| crystal | space group | functional | result |
|---|---|---|---|
| La2Y2Ru | C2/m | ML-r2SCAN | elastic constant (C66) 18.4 GPa |
| Si4Ni3Ga | R-3m | ML-r2SCAN | interband ε2 (3 eV) 16.0 |